Machine-learning estimates, not calculations

crystal & case & method & complex binding energy (positive if bound) for E_F at the CBM [eV] \\
\hline
β-silicon nitride & Na_{i}–Be_{i} complex & estimated hybrid DFT (HSE06) & 0.69 \\